These calculated values have been blurred a little, so none is exact.

Note that the approximate PBE0 metastable (1+/0) charge transition level above the VBM for a N dopant on an O site next to an Y dopant on a La site in A-lanthanum oxide is about 2.32 eV.
If you need the association energy for neutral defects (isolated defects minus complex) for a Si dopant on a Hf site next to a Sr dopant on a Hf site in HZO (HfZrO₄) (Pc, No. 7, an ordered alloy) (remark: the host may rearrange around Si_Hf–Sr_Hf(0)), approximate hybrid DFT (HSE06) gives 2.03 eV.
Within approximate hybrid DFT (HSE06), the (1-/2-) charge transition level above the VBM for an In dopant on a Hf site next to a Ta dopant on a Hf site in monoclinic hafnium oxide (P2₁/c, No. 14) comes to about 5.7 eV.
Note that the approximate hybrid DFT (HSE06) association energy for C_P′ + Zn_In′ ⇌ (C_P–Zn_In)′′ (isolated defects minus complex) for a C dopant on a P site next to a Zn dopant on an In site in cubic indium phosphide (F4̄3m, No. 216) is -0.31 eV.
For Ge on In's site next to N on O's site in bixbyite In2O3 (Ia-3), the approximate hybrid DFT (HSE06) association energy for neutral defects (isolated defects minus complex) is 1.49 eV.
Approximate DFT (r2SCAN) rigid work of separation for RuSr on amorphous Al2O3 (remark: a learned potential made the glass): about 1.8 J m⁻².
The short answer is that the approximate DFT (r2SCAN) interfacial segregation energy (Si bulk reference) for Bi_Ge or Bi_Si at the Si₀.₅Ge₀.₅/Si(001) interface (0.84×10¹⁴ per cm²) (remark: the alloy is an ordered stand-in) is 0.02 eV.
Going by approximate r2SCAN+rVV10 with HSE06 band edges, the Φ_Bp for P4/mbm Nb3Si2(100) on Pbca PdS2(001) (remark: this method failed a lab check: a barrier's change between two metals on one substrate) should be about 0.36 eV.
[approximate hybrid DFT (HSE06)] The (2-/4-) charge transition level below the CBM for a Ba dopant on a Hf site next to a Ca dopant on a Hf site in monoclinic hafnium oxide (remark: the host may rearrange around Ba_Hf–Ca_Hf(-2)) is about 2.94 eV.
Going by approximate hybrid DFT (HSE06), the E(solute at interface) − E(solute in bulk In₀.₅Al₀.₅As) for Sn_Al or Sn_In at the In₀.₅Al₀.₅As/InP(001) interface (1.43×10¹⁴ per cm²) should be -0.01 eV.
Going by approximate r2SCAN+rVV10 with HSE06 band edges, the Φ_Bn for PtSn₂(111) deposited on K₂SnCl₆(111) (remark: this method failed a lab check: a barrier's change between two metals on one substrate) should be about 0.53 eV.
